Neither calculated nor measured, every value below is a machine-learned model's estimate of what the named method would find. Some random noise has been added.

The bulk-to-interface transfer energy (dopant energy at the best interface site minus that in the semiconductor) obtained with estimated r2SCAN for an interface between Ti2Pd and Ge(111) containing a single Li interstitial (remark: an idealized interface) is -0.3 eV.
The binding energy (neutral pair relative to its separate neutral parts, positive if bound) obtained with estimated HSE06 for the nearest-neighbour configuration of the Pt interstitial and the Cr_Si substitutional defect in SiGe (F-43m) is 1.7 eV.
According to estimated HSE06, the binding energy (cost of moving the two defects far apart, all species neutral) for a complex of the vanadium-on-Si substitution and the Ag interstitial at nearest-neighbour separation in Si equals 1.0 eV.
For V(110) on fluorite-type NiSi2(110) with 12.2 atoms of Cl per square nanometre between them (remark: not checked against measurements), estimated r2SCAN gives the work of separation (relaxed, with the impurity staying on whichever surface gives the lower energy) as 0.0 J/m2.
Question: For one Ru atom in an interstitial position as a nearest neighbour of one Ba atom in place of a host Ge atom in Ge, what is the defect-pair binding energy (all species neutral, positive for attraction) in estimated HSE06? Answer: about 2.18 eV.
The estimated HSE06 result for the cluster binding energy (isolated neutral vacancy and dopants minus the neutral cluster) of a complex of one vacancy and one Ga and one Mg on adjoining lattice sites in silicon is 3.6 eV.
Estimated r2SCAN best-site segregation energy (interface minus semiconductor interior) for the amorphous Al0.7Ca0.3O1.35/SiGe3(001) interface with Sn on the Si sublattice (remark: an idealized interface; a learned potential made the glass): about -0.3 eV.
The predicted interstitial detachment energy (cost of moving the added interstitial far from the cluster, all species neutral) for an extra Cr atom between lattice sites trapped by the vacancy-dopant cluster MgV in silicon, using estimated HSE06, is 2.16 eV.
This section concerns one Pd atom in an interstitial position at the interface of Si(001) with an overlayer of Y2Au (relaxed from COD 2018284) (remark: an idealized interface), whose segregation energy in estimated r2SCAN is -2.6 eV.
The estimated r2SCAN+rVV10 number for the relaxed work of separation (cost per unit area of detaching the film, with the impurity on the more favourable face) of AlF3(11-20) (rhombohedral trifluoride structure) coated with Ta(110), with S at a dose of 1.3e15 cm^-2 at the boundary (remark: this method failed a lab check: a work of adhesion's change between two substrates) is 0.4 J/m2.
Property: pair binding energy (energy of the isolated neutral defects minus that of the neutral pair); system: a complex of the Bi_Ga substitutional defect and Co at a site normally held by Ga at nearest-neighbour separation in wurtzite GaN; estimated HSE06 value: 1.30 eV.
With estimated r2SCAN, the segregation energy (energy change on moving the dopant from inside the semiconductor to its most stable interface site) for substitutional In on the Si site at the buried interface of GdSi2 (ThSi2 type)-covered Si(110) (remark: an idealized interface) is -1.3 eV.
Property: neutral-state binding energy; system: the first-neighbour pair formed by Ca occupying one Si site and the Pt interstitial in zircon, ZrSiO4; estimated HSE06 value: 6.90 eV.
The estimated HSE06 number for the pair binding energy of Cd substituting for Si and one F atom in place of a host Ge atom on neighbouring sites in SiGe (F-43m) (remark: all defects neutral) is about 2.0 eV.
System: Cu(111) deposited over a sheet density of 1.0e15 F atoms per cm² on Sc-ended aluminium diboride-type ScB2(0001) (remark: this method has passed no lab check, and failed one on pairs that react); functional: estimated r2SCAN+rVV10; work of adhesion (energy per area to part the interface into relaxed surfaces, leaving the impurity where the energy is lower): about 0.53 J/m2.
When the B3V cluster in Ge (Fd-3m) is treated with estimated HSE06, the overall cluster binding energy (all species neutral, positive when more stable than the fully separated parts) is 0.29 eV.
For reference, the estimated r2SCAN segregation energy (final minus initial energy as the dopant leaves the semiconductor interior for the best interface site) for one Pt atom in an interstitial position at the interface of Si(111) with an overlayer of Pt2Si (remark: an idealized interface) is -1.3 eV.
